Output of a DFT surrogate for materials that may not exist (not first-principles results).

According to ML-r2SCAN meta-GGA, C4Al (P213) (remark: without LO-TO splitting) has a highest phonon wavenumber at q = 0 (without LO–TO splitting) of 1848 cm-1.
At the ML-PBE0 level, BAsO3 (Fddd) (remark: without LO-TO splitting) shows a highest phonon wavenumber at q = 0 (without LO–TO splitting) of 1406 cm-1.